# Properties predicted by machine learning for materials that may not exist

Be1 Ge1 P2 (space group I-42d), phosphorus self-interstitial, at the chemical potential limit most favorable to the defect by ML-r2SCAN with HSE06 band edges (remark: further charges may be stable) -> charge-state +1 formation energy (E_F at the VB maximum) 2.95 eV
ordered Hg0.5Cd0.25Zn0.25S (space group I-42m), interstitial hydrogen atom, at the chemical potential limit most favorable to the defect by ML-r2SCAN with HSE06 band edges (remark: further charges may be stable) -> charge-state +1 formation energy (E_F at the VB maximum) 0.05 eV
S4 Si1 (space group P-4c2), sulfur-site vacancy, at the chemical potential limit most favorable to the defect by ML-r2SCAN+rVV10 with HSE06 band edges (remark: further charges may be stable) -> charge-state +1 formation energy (E_F at the VB maximum) 1.11 eV
WMoS4 (space group P-6m2), F on S's site, in the growth that favours it most by ML-r2SCAN+rVV10 with HSE06 band edges (remark: further charges may be stable) -> charge-state +1 formation energy (E_F at the VB maximum) 0.91 eV